Estimated by a model fitted to DFT

* 2H-MoS2 (P63/mmc), interstitial H next to interstitial S: ML-estimated HSE06 binding energy of the complex formed via H_i(+1) + S_i(0) → H_i–S_i(+1) 0.83 eV